# Predictions of a model fitted to DFT (not calculations)

a-Nb43H57 (mass density 2.134 g cm⁻³)
functional: ML-r2SCAN
remark: a learned potential made the glass
static dielectric constant: 15.6

Ta84Zr16 amorphous alloy (mass density 2.224 g cm⁻³)
functional: ML-r2SCAN
remark: a learned potential made the glass
static dielectric constant: 17.6

amorphous 26.6Ta2O5-50.6PbO-13.9SiO2-8.9GeO2 (mol%)
functional: ML-r2SCAN
remark: a learned potential made the glass
static dielectric constant: 17.7

amorphous 81SiO2-10.1B2O3-8.9Al2O3 (mol%)
functional: ML-r2SCAN
remark: a learned potential made the glass
static dielectric constant: 4.04

amorphous N70B23Mg7 oxide
functional: ML-r2SCAN
remark: a learned potential made the glass
static dielectric constant: 6.25

amorphous Zr50Bi43Si7 oxide
functional: ML-r2SCAN
remark: a learned potential made the glass
static dielectric constant: 23.7

a-Ga36Ge12Se52
functional: ML-r2SCAN
remark: a learned potential made the glass
static dielectric constant: 13.7

a-Ge33S49Te18
functional: ML-r2SCAN
remark: a learned potential made the glass
static dielectric constant: 9.6

amorphous 64SiO2-36HfO2 (mol%)
functional: ML-r2SCAN
remark: a learned potential made the glass
static dielectric constant: 7.06

amorphous 42.1In2O3-41.3MgO-16.7Al2O3 (mol%)
functional: ML-r2SCAN
remark: a learned potential made the glass
static dielectric constant: 13.1

amorphous Zr51N49 oxide
functional: ML-r2SCAN
remark: a learned potential made the glass
static dielectric constant: 14.8

a-Mg0.34B0.31Bi0.19Zr0.16O0.891N0.346
functional: ML-r2SCAN
remark: a learned potential made the glass
static dielectric constant: 15.0

amorphous 41.4Al2O3-43.8MgO-14.8La2O3 (mol%)
functional: ML-r2SCAN
remark: a learned potential made the glass
static dielectric constant: 12.2

amorphous 64.8SnO2-11.7In2O3-23.5ZnO (mol%)
functional: ML-r2SCAN
remark: a learned potential made the glass
static dielectric constant: 15.0

amorphous Al71Co22Sr7 oxynitride with 50% N
functional: ML-r2SCAN
remark: a learned potential made the glass
static dielectric constant: 11.3

amorphous Ti41Cu33Al26 oxide
functional: ML-r2SCAN
remark: a learned potential made the glass
static dielectric constant: 18.2

a-Co39H58Si3 (mass density 1.976 g cm⁻³)
functional: ML-r2SCAN
remark: a learned potential made the glass
static dielectric constant: 12.4

amorphous 56.4MgO-33.1SiO2-10.5Nb2O5 (mol%)
functional: ML-r2SCAN
remark: a learned potential made the glass
static dielectric constant: 10.3

amorphous 53.8GeO2-25Ta2O5-21.2TiO2 (mol%)
functional: ML-r2SCAN
remark: a learned potential made the glass
static dielectric constant: 12.4

amorphous 42.7Nb2O5-28.2Al2O3-29.1BaO (mol%)
functional: ML-r2SCAN
remark: a learned potential made the glass
static dielectric constant: 14.6

a-Al0.67Hf0.19Si0.14O1.232N0.289
functional: ML-r2SCAN
remark: a learned potential made the glass
static dielectric constant: 10.5

a-Y0.48Si0.36Al0.16O0.929N0.5
functional: ML-r2SCAN
remark: a learned potential made the glass
static dielectric constant: 13.8

amorphous 42B2O3-33Ga2O3-25K2O (mol%)
functional: ML-r2SCAN
remark: a learned potential made the glass
static dielectric constant: 6.59

amorphous P67Nb33 oxide
functional: ML-r2SCAN
remark: a learned potential made the glass
static dielectric constant: 10.5